Machine-learning estimates, not calculations

formula, theory, work of separation [J/m²]
RhSi(100) on top of Tm(10-11), surrogate r²SCAN+rVV10, 3.7